# Neural-network predictions for known or invented materials

According to an ML model of a learned potential, melt-quenched amorphous Ge25Sb25Se41Te9 has a density of 5.10 g/cm³. At the ML-r2SCAN with HSE06's shift level, amorphous Ge15Ga22S63 (remark: a learned potential made the glass; this method failed a lab check) shows a predicted Tauc gap of 2.42 eV. According to ML-HSE06 with spin-orbit coupling where it matters, averaged at 300 K, over all directions, InAl3Sb4 in I-42m, no. 121 has a mean hole mass in HSE06 of 0.35 mₑ. According to ML-DFT (r2SCAN), CaSi2O5 in C2/c, no. 15 has a hole mass of 3.02 m_e. At the ML-r2SCAN, quasi-harmonic to first order level, Pd9CuAg2 in P4/mmm, no. 123 shows a mean linear thermal expansion at 300 K by r2SCAN of 13.3 10⁻⁶/K. According to ML-DFT (r2SCAN), a pair of Li_Al and Al_Li antisite defects in LiAlO2 in P63/mmc, no. 194 (charge: 0) has an energy to exchange two nearby atoms of 2.27 eV. According to ML-DFT (r2SCAN), CaLaY2Sc2 in P4/nmm has a plasma frequency of 1.97 eV. At the ML-DFT (r2SCAN) level, crystalline Mn3Hf in contact with amorphous ZrO2 (remark: a learned potential made the glass) shows a unrelaxed work of separation of 4.01 J/m². According to ML-r2SCAN+rVV10 with HSE06 band edges, the single-layer ZrS2/Ta(110) interface (remark: this method failed a lab check) has an electron barrier of 0.66 eV. At the ML-DFT (r2SCAN) level, a neutral C vacancy in W3MoC4 in Imm2 (C-rich) shows a defect formation energy of 2.32 eV. At the ML-r2SCAN with HSE06 band edges level, a Pt5Ga3 contact to AlAs(001) (remark: this method failed a lab check) shows an electron barrier of 0.94 eV. At the ML-r2SCAN and r2SCAN+rVV10 level, ClOF3 in P212121, no. 19 shows a static permittivity of 4.83. At the ML-hybrid DFT (HSE06) level, an Al atom occupying a Hf lattice site (Al_Hf) in HfSnO4 in Cmmm, no. 65 (remark: further charges may be stable) shows a transition level above valence band (0/-1) of 0.71 eV. According to ML-r2SCAN+rVV10, Li6Y2Si2PbSe16 in P42/mmc, no. 131 (remark: without LO-TO splitting) has a top optical phonon of 480 cm⁻¹. According to ML-DFT (r2SCAN), Cu2WO4F2 in Pbcn has an energy of formation of -1.80 eV per atom. According to ML-r2SCAN+rVV10, KCoRhSe3 in P21/m, no. 11 has a hole mass of 3.04 m_e.